{"compound": "BaMgHg₃Se₅", "space_group": "I4̄2m", "method": "ML-r2SCAN+rVV10", "κL (avg., isotopically pure, 300 K, r2SCAN-BTE) [W/(m K)]": 0.39}
{"compound": "TiMnCu₄Zn₂", "space_group": "P4/mmm", "method": "ML-r2SCAN+rVV10", "estimated band gap [eV]": 0.00}
{"compound": "YIrCo₄Zn₂", "space_group": "P2/m", "method": "ML-DFT-r2SCAN", "G-modulus [GPa]": 56}
{"compound": "HoTi₂", "space_group": "Fd3̄m", "system": "(210) slab", "method": "ML-RPBE", "adsorption energy of atomic hydrogen at the GGA-RPBE level [eV]": -0.92}